Machine-learning estimates, not calculations

Formula	Space group	System	Method	Remark	Result
β-gallium(III) oxide	C2/m	arsenic–chlorine complex (As_Ga–Cl_O)	surrogate HSE	-	Eb (energy cost of separating the pair) for (As_Ga-Cl_O)⁺¹ from As_Ga⁰ + Cl_O⁺¹ 0.22 eV
monoclinic HfO2	P21/c	Br on O's site next to Ta on Hf's site	surrogate HSE	shallow levels aren't counted	(+2/+1) CTL above the VBM 4.06 eV